Estimated by a model fitted to DFT

| formula | theory | remark | work per unit area to separate the interface into two free surfaces [J/m2] |
|---|---|---|---|
| hexagonal Ru2B3(10-11) grown on hexagonal Ti2GaN(10-11) | surrogate r2SCAN+rVV10 | - | 4.67 |
| P63/mmc Sr(0001) on R-3c Ga2O3(01-12) | surrogate r2SCAN+rVV10 | this method failed a lab check: work of separation | 2.32 |
| tetragonal TaNi2(110) grown on hexagonal Mg(0001) | surrogate r2SCAN+rVV10 | - | 2.7 |
| tetragonal TiAlN2(110) [rock salt (100)] grown on cubic Ir3Ge7(110) | surrogate r2SCAN+rVV10 | - | 1.6 |
| HfO2(010) (Pbca) grown on cubic BeS(110) | surrogate r2SCAN+rVV10 | - | 0.79 |
| monoclinic Ta2Te3(20-1) grown on orthorhombic Pd3Te2(110) | surrogate r2SCAN+rVV10 | - | 0.56 |
| orthorhombic Si2N2O(110) grown on orthorhombic MgTi2O5(110) | surrogate r2SCAN+rVV10 | - | 2.07 |
| hexagonal Hf(0001) grown on tetragonal Ca4Sb2O(001) | surrogate r2SCAN+rVV10 | this method failed a lab check: work of separation | 1.39 |